These calculated values have been blurred a little, so none is exact

formula & space group & system & method & result \\
\hline
monoclinic HfO2 & P2_1/c, #14 & Ti hopping between interstitial positions, net charge +4 & approximate DFT-HSE06 & ΔEm ([1 0 1] direction) 2.22 eV \\
alpha-Al2O3 & R-3c, #167 & La-La pair (La_Al–La_Al) & approximate DFT-HSE06 & Eb ((La_Al–La_Al)^{1+} formed from La_Al^{0} + La_Al^{1+}, energy cost of separating the pair) 0.54 eV \\